crystal & symmetry & functional & remark & estimated VBM–CBM gap [eV] \\
\hline
PmGa2HgI11 & C2/m & ML-r2SCAN+rVV10 & 4f levels left out & 1.99 \\
NaCe4Ga2N2 & P3m1 & ML-r2SCAN+rVV10 & - & 0.00 \\